Compound; Method; Remark; Result
P42/mnm TiO2(110) on P63/mmc MoSe2(0001); ML-r²SCAN+rVV10 with HSE06 band edges; -; band offset VBM(TiO2) − VBM(MoSe2) -2.61 eV
Fd-3m La2Hf2O7(110) on P4/nmm LaCuOS(001); ML-r²SCAN+rVV10 with HSE06 band edges; -; band offset VBM(La2Hf2O7) − VBM(LaCuOS) -2.62 eV
Pa-3 RuTe2(100) on Fd-3m MgSc2S4(110); ML-r²SCAN+rVV10 with HSE06 band edges; -; band offset VBM(RuTe2) − VBM(MgSc2S4) 0.95 eV
tetragonal Cu2ZnGeSe4(001) grown on hexagonal GaN(10-10); ML-r²SCAN+rVV10 with HSE06 band edges; -; band offset VBM(Cu2ZnGeSe4) − VBM(GaN) 1.16 eV
cubic BAs(110) grown on monoclinic ZnV2O6(001), fit 2; ML-r²SCAN+rVV10 with HSE06 band edges; -; band offset VBM(BAs) − VBM(ZnV2O6) 2.75 eV
tetragonal SrMoO4(112) grown on tetragonal SnO2(101); ML-r²SCAN+rVV10 with HSE06 band edges; -; band offset VBM(SrMoO4) − VBM(SnO2) -0.65 eV
cubic ZnGa2O4(111) grown on hexagonal GaN(10-10); ML-r²SCAN+rVV10 with HSE06 band edges; -; band offset VBM(ZnGa2O4) − VBM(GaN) -1.35 eV
Cmcm Ca3VN3(100) on P4/nmm SnO(001); ML-r²SCAN+rVV10 with HSE06 band edges; -; band offset VBM(Ca3VN3) − VBM(SnO) -0.10 eV
R-3 MgPdF6(01-12) on Pnma YScO3(001); ML-r²SCAN+rVV10 with HSE06 band edges; -; band offset VBM(MgPdF6) − VBM(YScO3) -2.24 eV
chalcopyrite MgGeAs2(110) grown on hexagonal MoSe2(0001); ML-r²SCAN+rVV10 with HSE06 band edges; -; band offset VBM(MgGeAs2) − VBM(MoSe2) 0.09 eV
trigonal Cs2PtC2(11-20) grown on hexagonal MoTe2(0001); ML-r²SCAN+rVV10 with HSE06 band edges; -; band offset VBM(Cs2PtC2) − VBM(MoTe2) 0.97 eV
brownmillerite Ba2In2O5(100) grown on tetragonal ZrO2(001); ML-r²SCAN+rVV10 with HSE06 band edges; -; band offset VBM(Ba2In2O5) − VBM(ZrO2) 2.54 eV
Fm-3m RbI(110) on R-3c Al2O3(01-12); ML-r²SCAN+rVV10 with HSE06 band edges; -; band offset VBM(RbI) − VBM(Al2O3) 1.53 eV
P-4m2 AlInAs2(100) [zincblende (110)] on P63/mmc AgCoO2(0001); ML-r²SCAN+rVV10 with HSE06 band edges; -; band offset VBM(AlInAs2) − VBM(AgCoO2) 0.59 eV
monoclinic Ca3V2O8(100) grown on cubic Si(111), fit 2; ML-r²SCAN+rVV10 with HSE06 band edges; -; band offset VBM(Ca3V2O8) − VBM(Si) -3.74 eV
trigonal SrMg2N2(0001) grown on rhombohedral Bi2Te3(0001); ML-r²SCAN+rVV10 with HSE06 band edges; -; band offset VBM(SrMg2N2) − VBM(Bi2Te3) 0.64 eV
cubic PbTiO3(100) grown on tetragonal CdZnTe2(100) [zincblende (110)]; ML-r²SCAN+rVV10 with HSE06 band edges; -; band offset VBM(PbTiO3) − VBM(CdZnTe2) -1.52 eV
tetragonal SnO2(100) grown on orthorhombic YFeO3(100); ML-r²SCAN+rVV10 with HSE06 band edges; -; band offset VBM(SnO2) − VBM(YFeO3) -0.59 eV
cubic PbS(100) grown on trigonal BaMg2As2(10-11); ML-r²SCAN+rVV10 with HSE06 band edges; -; band offset VBM(PbS) − VBM(BaMg2As2) 0.05 eV
tetragonal Bi2O2Se(103) grown on antifluorite Mg2Si(111); ML-r²SCAN+rVV10 with HSE06 band edges; -; band offset VBM(Bi2O2Se) − VBM(Mg2Si) -1.37 eV
R-3m Bi2Te2Se(0001) on R-3m B6As(01-12); ML-r²SCAN+rVV10 with HSE06 band edges; -; band offset VBM(Bi2Te2Se) − VBM(B6As) 1.23 eV
orthorhombic MgB4(100) grown on cubic InP(111)B; ML-r²SCAN+rVV10 with HSE06 band edges; -; band offset VBM(MgB4) − VBM(InP) 1.32 eV
hexagonal BeO(11-20) grown on hexagonal WSe2(0001); ML-r²SCAN+rVV10 with HSE06 band edges; -; band offset VBM(BeO) − VBM(WSe2) -3.46 eV
orthorhombic GdAlO3(100) grown on 2H-AgAlO2(10-10); ML-r²SCAN+rVV10 with HSE06 band edges; 4f levels left out; band offset VBM(GdAlO3) − VBM(AgAlO2) -1.45 eV